Estimated by a model fitted to DFT

Crystal, Method, Remark, W_sep [J/m^2]
orthorhombic NiGe(011)/tetragonal BiOCl(001), ML-r2SCAN+rVV10, this method failed a lab check: work of separation, 0.3
I41/amd ThSiO4(110) on Fm-3m LiCl(100), ML-r2SCAN+rVV10, -, 0.61
P63/mmc Hf(10-10) on C2/c SrGa4O7(100), ML-r2SCAN+rVV10, this method failed a lab check: work of separation, 3.59
tetragonal TiAl(101)/cubic ZrOS(110), ML-r2SCAN+rVV10, this method failed a lab check: work of separation, 1.69
Cr(110)/BaSO4(100), ML-r2SCAN+rVV10, this method failed a lab check: a work of adhesion's change between two substrates, 0.87
Re(0001) on N-ended Ti3AlN(111) (antiperovskite structure), ML-r2SCAN+rVV10, "this method has passed no lab check, and failed one on pairs that react", 4.38
P63/mmc Zr2InN(0001) on Pnnm PtGe2(010), ML-r2SCAN+rVV10, -, 3.63
tetragonal Ti2N(110)/tetragonal MoSi2(101), ML-r2SCAN+rVV10, -, 4.56
Cu(111) on ThO2(111) (fluorite structure), ML-r2SCAN+rVV10, this method failed a lab check: a work of adhesion's change between two substrates, 1.01
Pd(111)/IrSi(011), ML-r2SCAN+rVV10, "this method has passed no lab check, and failed one on pairs that react", 3.68
orthorhombic Cr3C2(001)/monoclinic Sr2Ru3O10(10-1), ML-r2SCAN+rVV10, -, 4.42
CrB-type TaB(010)/cubic LuPd(110), ML-r2SCAN+rVV10, -, 3.69